Every entry in this file is a machine-learned estimate of what the listed functional would return, not a calculated or measured result. Some random noise has been added.

Checked the surrogate DFT (r2SCAN) segregation energy for Sb on the Si sublattice in the interfacial region of VIr/Si(100) (remark: an idealized interface) and got -0.6 eV.
For the energy of segregation (dopant at the optimal interface site minus dopant in the semiconductor) for an interstitial S atom at the plane of contact between YPb2 (relaxed from COD 1523371) and SiGe(110) (remark: an idealized interface), the surrogate DFT (r2SCAN) value is -3.8 eV.
For one Cl atom in an interstitial position at the Er3Si5 (AlB2 type with ordered vacancies)/Ge(110) interface (remark: an idealized interface), the segregation energy (dopant energy at the best interface site minus that inside the semiconductor) expected from surrogate DFT (r2SCAN) is about -4.8 eV.
Going by surrogate DFT (r2SCAN), the energy of segregation (dopant at the optimal interface site minus dopant in the semiconductor) for a single Nb interstitial in the interfacial region of Ir/SiGe(110) (remark: an idealized interface) should be -2.85 eV.
Surrogate DFT (r2SCAN) predicts the segregation energy per atom (most stable interface position minus a position inside the semiconductor) for Se occupying one Si site at the TiRu/Si(100) interface (remark: an idealized interface) to be -2.1 eV.
Entry for an extra vanadium atom between lattice sites at the buried interface of amorphous ScTaO4-covered Si(100) (remark: an idealized interface; a learned potential made the glass): surrogate DFT (r2SCAN) dopant segregation energy = -1.1 eV.
If surrogate DFT (r2SCAN) is used for the BaGe6/Si(110) interface with the Hf_i defect (remark: an idealized interface), the resulting segregation energy (best interface site versus semiconductor bulk, negative values favour pile-up) is -1.5 eV.
The surrogate DFT (r2SCAN) prediction for the best-site segregation energy of ZrMo2 on Si(100) with an extra Fe atom between lattice sites at the interface (remark: an idealized interface) is -2.21 eV.
The table lists the surrogate DFT (r2SCAN) interfacial dopant segregation energy for Pd at an interstitial site at the interface that Si(100) forms with Nb2Se (remark: an idealized interface) as -0.83 eV.
Note on interstitial Cr at the Si(100) face beneath a layer of ZrW2 (relaxed from COD 1540828) (remark: an idealized interface): dopant segregation energy (positive if the dopant prefers the semiconductor interior to every interface site) with surrogate DFT (r2SCAN) is about -2.5 eV.
Within the surrogate DFT (r2SCAN) approximation, the segregation energy (energy change on moving the dopant from inside the semiconductor to its most stable interface site) for the N_i defect sitting between the Pt (fcc) film and the Ge(111) surface (remark: an idealized interface) takes the value -2.1 eV.
When an extra O atom between lattice sites at the plane of contact between PtSi (MnP type) and Ge(111) (remark: an idealized interface) is treated with surrogate DFT (r2SCAN), the segregation energy per dopant atom is -0.75 eV.
For the segregation energy (minimum dopant energy over interface sites minus its energy within the semiconductor) for the Fe_i defect in the interfacial region of Nb3Sn/Si(100) (remark: an idealized interface), the surrogate DFT (r2SCAN) value is about -2.4 eV.
We consider one Sb atom in place of a host Si atom at the interface of NbAu2 on Si(111) (remark: an idealized interface), for which the surrogate DFT (r2SCAN) dopant segregation energy (best interface site relative to the semiconductor interior, negative if the interface is preferred) is about -1.15 eV.
Turning to an interstitial F atom at an interface site in the HfSi/SiGe(110) stack (remark: an idealized interface), the surrogate DFT (r2SCAN) segregation energy (negative when the best interface site is more stable than a site inside the semiconductor) amounts to -1.1 eV.
